Estimated by a model fitted to DFT

Q: What does ML-estimated r2SCAN+rVV10 give for orthorhombic Al$_{4}$CO$_{4}$(110) with a trigonal Ti$_{3}$O(10$\bar{1}$0) overlayer (remark: this method failed a lab check: work of separation)?
A: The work of separation (WoS) is 2.28 J m⁻².

Q: What does ML-estimated r2SCAN+rVV10 give for D0a TaNi$_{3}$(010) with a cubic Fe(110) overlayer?
A: The work of separation (WoS) is 4.56 J m⁻².

Q: What does ML-estimated r2SCAN+rVV10 give for rhombohedral InBO$_{3}$(10$\bar{1}$4) with a ferroelectric orthorhombic HfO$_{2}$(110) overlayer?
A: The work of separation (WoS) is 2.37 J m⁻².

Q: What does ML-estimated r2SCAN+rVV10 give for the GeO$_{2}$(110) (rutile structure)–Ir(111) interface (remark: this method failed a lab check: a work of adhesion's change between two substrates)?
A: The interfacial cleavage energy is 1.25 J m⁻².

Task: estimate the ML-estimated r2SCAN+rVV10 result for Pt(111) on Zr-ended Zr2SnC(0001) (211 MAX structure) (remark: this method has passed no lab check, and failed one on pairs that react).
Answer: interfacial cleavage energy 5.93 J m⁻²

Q: What does ML-estimated r2SCAN+rVV10 give for P63/mmc Ti2InN(10-10) on P63/mmc Nb2AlC(10-10)?
A: The work of separation (WoS) is 4.22 J m⁻².

Q: What does ML-estimated r2SCAN+rVV10 give for orthorhombic Sr$_{3}$Sn$_{2}$O$_{7}$(100) with a TiSi$_{2}$(010) [Fddd] overlayer (remark: this method failed a lab check: work of separation)?
A: The work of separation (WoS) is 1.41 J m⁻².

Q: What does ML-estimated r2SCAN+rVV10 give for tetragonal CuBSe$_{2}$(101) with a tetragonal CoPt(100) overlayer (remark: this method failed a lab check: work of separation)?
A: The work of separation (WoS) is 2.18 J m⁻².

Task: estimate the ML-estimated r2SCAN+rVV10 result for tetragonal Hf$_{5}$Te$_{4}$(110) with a rhombohedral Y$_{2}$C(0001) overlayer.
Answer: work of separation (WoS) 1.57 J m⁻²

Task: estimate the ML-estimated r2SCAN+rVV10 result for cubic BaSe(100) with a CsCl-type SmRh(100) overlayer (remark: this method failed a lab check: work of separation).
Answer: work of separation (WoS) 1.21 J m⁻²

Task: estimate the ML-estimated r2SCAN+rVV10 result for trigonal IrGe$_{4}$(0001) with a trigonal Ag$_{2}$F(01$\bar{1}$1) overlayer.
Answer: work of separation (WoS) 1.57 J m⁻²

Q: What does ML-estimated r2SCAN+rVV10 give for orthorhombic ZrPtGe(101) with a rock-salt ErAs(100) overlayer?
A: The work of separation (WoS) is 1.9 J m⁻².

Task: estimate the ML-estimated r2SCAN+rVV10 result for tetragonal TiSb$_{2}$(112) with a rhombohedral B$_{13}$C$_{2}$(0001) overlayer.
Answer: work of separation (WoS) 2.96 J m⁻²

Q: What does ML-estimated r2SCAN+rVV10 give for InSe(0001) [P6$_{3}$/mmc] with an orthorhombic Ba$_{2}$ZnSb$_{2}$(110) overlayer?
A: The work of separation (WoS) is 0.34 J m⁻².

Q: What does ML-estimated r2SCAN+rVV10 give for tetragonal CdSiAs$_{2}$(110) with an orthorhombic Cr$_{3}$C$_{2}$(001) overlayer (remark: this method failed a lab check: work of separation)?
A: The work of separation (WoS) is 2.66 J m⁻².

Task: estimate the ML-estimated r2SCAN+rVV10 result for tetragonal Ti$_{2}$N(110) with a hexagonal Yb$_{3}$Si$_{5}$(10$\bar{1}$1) overlayer.
Answer: work of separation (WoS) 3.63 J m⁻²

Task: estimate the ML-estimated r2SCAN+rVV10 result for rhombohedral RhF$_{3}$(10$\bar{1}$4) with a L10 NbIr(101) overlayer (remark: this method failed a lab check: work of separation).
Answer: work of separation (WoS) 3.41 J m⁻²

Q: What does ML-estimated r2SCAN+rVV10 give for Pm-3m CsBr(110) on I-42d AgGaS2(101)?
A: The work of separation (WoS) is 0.39 J m⁻².

Task: estimate the ML-estimated r2SCAN+rVV10 result for P-3m1 Sc2C(01-11) on P21/m TaSe3(001).
Answer: work of separation (WoS) 2.05 J m⁻²

Q: What does ML-estimated r2SCAN+rVV10 give for Pnma PtSi(100) on P-3m1 ThCu2P2(10-11) (remark: this method failed a lab check: work of separation)?
A: The work of separation (WoS) is 1.92 J m⁻².

Task: estimate the ML-estimated r2SCAN+rVV10 result for P63/mmc Re(10-10) on P-3m1 TiS2(0001) (remark: this method failed a lab check: work of separation).
Answer: work of separation (WoS) 2.26 J m⁻²

Task: estimate the ML-estimated r2SCAN+rVV10 result for cubic NaCl(100) with a sodalite-type Ca$_{4}$Al$_{6}$O$_{13}$(100) overlayer.
Answer: work of separation (WoS) 0.52 J m⁻²

Q: What does ML-estimated r2SCAN+rVV10 give for tetragonal TaMoN(001) with a monoclinic HfTe$_{3}$(001) overlayer?
A: The work of separation (WoS) is 1.02 J m⁻².

Q: What does ML-estimated r2SCAN+rVV10 give for I4/mcm W5Si3(110) on Pm-3m FeCo(110)?
A: The work of separation (WoS) is 4.53 J m⁻².

Task: estimate the ML-estimated r2SCAN+rVV10 result for tetragonal CdAs$_{2}$(110) with a monoclinic Nb$_{2}$O$_{5}$(100) overlayer.
Answer: work of separation (WoS) 0.76 J m⁻²

Q: What does ML-estimated r2SCAN+rVV10 give for Pmmn RuB2(001) on P63/mmc Ti2AlN(10-10)?
A: The work of separation (WoS) is 3.48 J m⁻².

Task: estimate the ML-estimated r2SCAN+rVV10 result for Fd-3m LaRh2(111) on Fd-3m LaRu2(111).
Answer: work of separation (WoS) 3.34 J m⁻²

Q: What does ML-estimated r2SCAN+rVV10 give for Pm-3m ScRh3(111) on P63mc MoN(11-20)?
A: The work of separation (WoS) is 4.38 J m⁻².

Q: What does ML-estimated r2SCAN+rVV10 give for P63/mmc Mg(10-11) on C2/c Cu6Sn5(100)?
A: The work of separation (WoS) is 1.67 J m⁻².

Task: estimate the ML-estimated r2SCAN+rVV10 result for P6/mmm CoSn(0001) on Pbca ZnAs(001) (remark: this method failed a lab check: work of separation).
Answer: work of separation (WoS) 2.27 J m⁻²

Q: What does ML-estimated r2SCAN+rVV10 give for the SrMoO$_{4}$(001) (scheelite structure)–Hf(0001) interface (remark: this method failed a lab check: a work of adhesion's change between two substrates)?
A: The interfacial cleavage energy is 2.26 J m⁻².

Q: What does ML-estimated r2SCAN+rVV10 give for SnSe(010) [Cmcm] with a tetragonal HfO$_{2}$(100) overlayer?
A: The work of separation (WoS) is 0.67 J m⁻².